Estimates, from a fitted model

For each compound: ML-estimated thermal conductivity [W/(m K)]; ML-estimated volume per atom [Å³]
K2LiS2ClO7: 1.22 16.03
Cu2Hf0.01W0.99Se4: 3.62 23.6
Mg2SeS: 4.51 19.43
PdCoP: 13.5 12.39
CsMgBi: 1.97 37.7
Sb1.94As0.06Se3: 0.82 27.1
AgKI2: 0.409 36.6
SnFPbBiS3: 0.59 23.3
Zn0.22Mg0.78Te: 3.90 31.9
LiClO3 (space group P213, #198): 1.64 12.68
KCdAsSe3 (space group P21/c, #14): 0.65 28.8
TiIn2Te4RhS2: 0.89 25.9
CaDyO2: 31.3 13.91
Ca3SnS: 1.39 27.8
RbMn13: 3.87 14.96
Au2Al0.25In0.75: 30.1 18.01